Surrogate-model predictions

Within estimated r2SCAN+rVV10, an In (101)/ilmenite-type MgTiO3 (10−14) stack (remark: this method failed a lab check: a work of adhesion's change between two substrates) is found to have an interfacial cleavage energy of 0.47 J m⁻².
Within estimated r2SCAN+rVV10, the tetragonal TiAl3 (112)/tetragonal PtS (112) interface (remark: this method failed a lab check: work of separation) is found to have a work of separation (WoS) of 2.68 J m⁻².
Within estimated r2SCAN+rVV10, the orthorhombic YCuS2 (001)/orthorhombic Rb2Se3 (110) interface is found to have a work of separation (WoS) of 0.4 J m⁻².
Within estimated r2SCAN+rVV10, the cubic FeNi3 (100)/cubic CuI (110) interface (remark: this method failed a lab check: work of separation) is found to have a work of separation (WoS) of 1.54 J m⁻².